# Neural-network predictions

[ML-r²SCAN+rVV10 with HSE06 band edges] Rh(111)/CeO2(111) (fluorite structure): n-type Schottky barrier = 0.90 eV
[ML-r²SCAN+rVV10 with HSE06 band edges] Re(0001)/Zr-terminated CaZrO3(010) (orthorhombic perovskite structure): n-type Schottky barrier = 2.17 eV
[ML-r²SCAN+rVV10 with HSE06 band edges] Al3Sc(111)/TiO2-terminated BaTiO3(001) (cubic perovskite structure): n-type Schottky barrier = -0.09 eV
[ML-r²SCAN+rVV10 with HSE06 band edges] Ni(111)/MgWO4(010) (wolframite structure): n-type Schottky barrier = 0.80 eV